Cd1 O2 Sr1 (P4/mmm, tetragonal) | ML-HSE | ion-clamped dielectric constant 4.3
In2 S4 Te1 (Pnna, orthorhombic) | ML-HSE | ion-clamped dielectric constant 6.7